At the ML-HSE06+SOC level, the Sn0.03125Ge0.96875–GaSb0.1875As0.8125 heterointerface, strained to InAs (110) (remark: this method failed a lab check) shows a conduction-band offset (GaAs0.8125Sb0.1875 minus Ge0.96875Sn0.03125) of 0.19 eV.
At the ML-HSE06+SOC level, Al0.5625Ga0.4375As/AlAs0.75Sb0.25 on InP(001) (remark: this method failed a lab check) shows a conduction-band offset (AlAs0.75Sb0.25 minus Al0.5625Ga0.4375As) of -0.03 eV.
According to ML-HSE06+SOC, the Ga0.125In0.875As–MgSe0.75S0.25 heterointerface, strained to InP (110) (remark: this method failed a lab check) has a conduction-band offset (MgS0.25Se0.75 minus In0.875Ga0.125As) of 1.12 eV.
According to ML-HSE06+SOC, AlAs/In0.125Ga0.875As0.1875P0.8125 on AlAs0.875Sb0.125(001) (remark: this method failed a lab check) has a conduction-band offset (In0.125Ga0.875As0.1875P0.8125 minus AlAs) of 0.01 eV.
At the ML-HSE06+SOC level, GaP0.3125Sb0.6875/In0.0625Al0.9375P on GaAs(110) (remark: this method failed a lab check) shows a conduction-band offset (In0.0625Al0.9375P minus GaP0.3125Sb0.6875) of -0.08 eV.
According to ML-HSE06+SOC, Al0.125Ga0.875Sb/AlSb on AlAs0.5625P0.4375(001) (remark: this method failed a lab check) has a conduction-band offset (AlSb minus Al0.125Ga0.875Sb) of -0.24 eV.
At the ML-HSE06+SOC level, the GaSb0.8125As0.1875–Ga0.5625Al0.4375Sb heterointerface, strained to InAs (001) (remark: this method failed a lab check) shows a conduction-band offset (Al0.4375Ga0.5625Sb minus GaAs0.1875Sb0.8125) of 0.57 eV.
At the ML-HSE06+SOC level, In0.125Al0.5625Ga0.3125N/GaN on Al0.0625Ga0.9375N(10−10) (remark: this method failed a lab check) shows a conduction-band offset (GaN minus In0.125Al0.5625Ga0.3125N) of -0.20 eV.
At the ML-HSE06+SOC level, the Si–Si heterointerface, strained to GaAs (001) (remark: this method failed a lab check) shows a conduction-band offset (second layer minus the first layer) of 0.01 eV.
According to ML-HSE06+SOC, the Mg0.25Zn0.75Se–Mg0.875Hg0.125S heterointerface, strained to GaAs (110) (remark: this method failed a lab check) has a conduction-band offset (Hg0.125Mg0.875S minus Zn0.75Mg0.25Se) of -0.12 eV.
At the ML-HSE06+SOC level, the Ga0.875Al0.125As–In0.375Ga0.625As0.3125Sb0.6875 heterointerface, strained to GaAs (001) (remark: this method failed a lab check) shows a conduction-band offset (In0.375Ga0.625As0.3125Sb0.6875 minus Al0.125Ga0.875As) of -0.16 eV.
According to ML-HSE06+SOC, Al0.375Ga0.625Sb/InP on InAs0.6875P0.3125(001) (remark: this method failed a lab check) has a conduction-band offset (InP minus Al0.375Ga0.625Sb) of -0.78 eV.
At the ML-HSE06+SOC level, the InP–In0.875Ga0.125As0.8125Sb0.1875 heterointerface, strained to Al0.5625Ga0.4375Sb (001) (remark: this method failed a lab check) shows a conduction-band offset (In0.875Ga0.125As0.8125Sb0.1875 minus InP) of -0.41 eV.
At the ML-HSE06+SOC level, the GaP0.125As0.875–In0.875Al0.125As0.75Sb0.25 heterointerface, strained to In0.125Al0.875Sb (001) (remark: this method failed a lab check) shows a conduction-band offset (In0.875Al0.125As0.75Sb0.25 minus GaAs0.875P0.125) of 0.11 eV.
According to ML-HSE06+SOC, the In0.1875Ga0.8125As0.6875Sb0.3125–Al0.125In0.875P heterointerface, strained to InP (001) (remark: this method failed a lab check) has a conduction-band offset (In0.875Al0.125P minus In0.1875Ga0.8125As0.6875Sb0.3125) of 0.24 eV.
According to ML-HSE06+SOC, the GaSb0.875As0.125–Mg0.1875Zn0.8125Te heterointerface, strained to InAs (110) (remark: this method failed a lab check) has a conduction-band offset (Zn0.8125Mg0.1875Te minus GaAs0.125Sb0.875) of 0.80 eV.